Surrogate-model predictions for materials that may not exist:

Formula, Space group, System, Method, Result
lutetium aluminum iron silicide Lu4Al8Fe6Si5, "C2/m, No. 12", (100) surface plane, ML-RPBE, RPBE adsorption energy of H -0.60 eV
BaS2Si, "I-42d, No. 122", (110) surface plane, an ML model of the study of adsorption in HSE06+D4 (starting from r²SCAN's structures), adsorption energy ΔE_S calculated with HSE06+D4 -0.81 eV